Estimates from a network trained on simulations for real and hypothetical materials:

[ML-HSE06+SOC] Al0.125Ga0.875P/Al0.8125Ga0.1875P on GaAs(001) (remark: this method failed a lab check): hole barrier from Al₀.₁₂₅Ga₀.₈₇₅P into Al₀.₈₁₂₅Ga₀.₁₈₇₅P = 0.43 eV
[ML-HSE06+SOC] Si0.15625Ge0.84375/Si0.5Ge0.5 on Si(110) (remark: this method failed a lab check): hole barrier from Si₀.₁₅₆₂₅Ge₀.₈₄₃₇₅ into Si₀.₅Ge₀.₅ = 0.38 eV
[ML-HSE06+SOC] interface of Al₀.₆₈₇₅Ga₀.₃₁₂₅As₀.₅Sb₀.₅ with Ga₀.₅Al₀.₅As grown on InP(001) (remark: this method failed a lab check): hole barrier from Al₀.₆₈₇₅Ga₀.₃₁₂₅As₀.₅Sb₀.₅ into Al₀.₅Ga₀.₅As = 0.21 eV
[ML-HSE06+SOC] interface of AlAs with Mg₀.₁₈₇₅Zn₀.₈₁₂₅Se grown on GaAs(001) (remark: this method failed a lab check): hole barrier from AlAs into Zn₀.₈₁₂₅Mg₀.₁₈₇₅Se = 0.62 eV
[ML-HSE06+SOC] interface of Cd₀.₄₃₇₅Hg₀.₅₆₂₅Se with GaSb₀.₇₅As₀.₂₅ grown on GaSb(110) (remark: this method failed a lab check): hole barrier from Hg₀.₅₆₂₅Cd₀.₄₃₇₅Se into GaAs₀.₂₅Sb₀.₇₅ = -0.86 eV
[ML-HSE06+SOC] interface of GaSb₀.₇₅As₀.₂₅ with In₀.₁₈₇₅Ga₀.₈₁₂₅As₀.₆₂₅P₀.₃₇₅ grown on InP(001) (remark: this method failed a lab check): hole barrier from GaAs₀.₂₅Sb₀.₇₅ into In₀.₁₈₇₅Ga₀.₈₁₂₅As₀.₆₂₅P₀.₃₇₅ = 0.58 eV
[ML-HSE06+SOC] interface of Hg₀.₆₂₅Zn₀.₀₆₂₅Mg₀.₃₁₂₅S with Ga₀.₈₇₅In₀.₁₂₅Sb grown on GaAs(001) (remark: this method failed a lab check): hole barrier from Hg₀.₆₂₅Zn₀.₀₆₂₅Mg₀.₃₁₂₅S into In₀.₁₂₅Ga₀.₈₇₅Sb = -1.99 eV
[ML-HSE06+SOC] interface of Ge₀.₆₅₆₂₅Si₀.₃₄₃₇₅ with GaP grown on In₀.₁₂₅Al₀.₈₇₅As(110) (remark: this method failed a lab check): hole barrier from Si₀.₃₄₃₇₅Ge₀.₆₅₆₂₅ into GaP = 0.65 eV
[ML-HSE06+SOC] interface of Ge with Si₀.₂₁₈₇₅Ge₀.₇₁₈₇₅Sn₀.₀₆₂₅ grown on Si₀.₅Ge₀.₅(001) (remark: this method failed a lab check): hole barrier from Ge into Si₀.₂₁₈₇₅Ge₀.₇₁₈₇₅Sn₀.₀₆₂₅ = 0.08 eV
[ML-HSE06+SOC] interface of GaSb with InP₀.₅As₀.₅ grown on AlSb(001) (remark: this method failed a lab check): hole barrier from GaSb into InAs₀.₅P₀.₅ = 0.63 eV
[ML-HSE06+SOC] interface of GaN with Al₀.₈₇₅In₀.₁₂₅N grown on In₀.₀₆₂₅Al₀.₉₃₇₅N(0001) (remark: this method failed a lab check): hole barrier from GaN into In₀.₁₂₅Al₀.₈₇₅N = 0.49 eV
[ML-HSE06+SOC] interface of Ga₀.₁₂₅Al₀.₈₇₅N with Al₀.₇₅In₀.₂₅N grown on Al₀.₁₈₇₅Ga₀.₈₁₂₅N(0001) (remark: this method failed a lab check): hole barrier from Al₀.₈₇₅Ga₀.₁₂₅N into In₀.₂₅Al₀.₇₅N = -0.36 eV
[ML-HSE06+SOC] interface of Zn₀.₄₃₇₅Hg₀.₅₆₂₅Te with Ga₀.₂₅Al₀.₇₅Sb grown on GaSb(001) (remark: this method failed a lab check): hole barrier from Hg₀.₅₆₂₅Zn₀.₄₃₇₅Te into Al₀.₇₅Ga₀.₂₅Sb = 0.04 eV
[ML-HSE06+SOC] In0.25Ga0.75As0.3125Sb0.6875/GaAs0.125Sb0.875 on AlAs0.5Sb0.5(001) (remark: this method failed a lab check): hole barrier from In₀.₂₅Ga₀.₇₅As₀.₃₁₂₅Sb₀.₆₈₇₅ into GaAs₀.₁₂₅Sb₀.₈₇₅ = -0.06 eV
[ML-HSE06+SOC] interface of InP₀.₃₁₂₅As₀.₆₈₇₅ with InP₀.₈₇₅As₀.₁₂₅ grown on InP(001) (remark: this method failed a lab check): hole barrier from InAs₀.₆₈₇₅P₀.₃₁₂₅ into InAs₀.₁₂₅P₀.₈₇₅ = 0.35 eV
[ML-HSE06+SOC] interface of Ga₀.₅₆₂₅In₀.₄₃₇₅As with In₀.₃₇₅Al₀.₆₂₅As₀.₅Sb₀.₅ grown on GaSb(001) (remark: this method failed a lab check): hole barrier from In₀.₄₃₇₅Ga₀.₅₆₂₅As into In₀.₃₇₅Al₀.₆₂₅As₀.₅Sb₀.₅ = 0.11 eV